Estimated by a model fitted to DFT

polar orthorhombic HfO2, Cu_i interstitial paired with an extra, interstitial Fe atom; ML-HSE06; binding energy of the -3 complex: 0.57 eV
zinc-blende GaAs, Te occupying one As site as a nearest neighbour of a single Cr interstitial; ML-HSE06 (remark: shallow levels aren't counted); position of the +2/+1 level above the VBM: 0.57 eV
α-Al2O3, Ti replacing an Al atom beside Se in place of one O atom; ML-predicted HSE06 (remark: shallow levels aren't counted); transition level above valence band (+2/+1): 1.26 eV
tetragonal tin monoxide, C on the O site adjacent to an interstitial vanadium atom; ML-estimated HSE06; binding energy (positive if they attract) (C_O(0) + vanadium_i(+1) → C_O–vanadium_i(+1)): 0.87 eV
cubic ZnSe, vacancy of Zn next to interstitial Cr; ML-HSE06; stabilization energy of the pair in v_Zn(0) + Cr_i(+2) → v_Zn–Cr_i(+2): 1.24 eV
HfZrO4 in Pc, nearest-neighbour pair of Ta at a site normally held by Hf and a single Be atom replacing Hf, an ordered alloy; ML-predicted HSE06; reaction energy gain for Be_Hf(-2) + Ta_Hf(0) → Be_Hf–Ta_Hf(-2): 0.17 eV
diamond, Ni_i defect next to the C monovacancy; ML-predicted HSE06; complex binding energy for total charge -2: 6.01 eV
3C-SiC, beryllium in place of one carbon atom paired with magnesium in place of one silicon atom; ML-HSE06; charge-conserving binding energy for Be_C(0) + Mg_Si(0) → Be_C–Mg_Si(0): 2.15 eV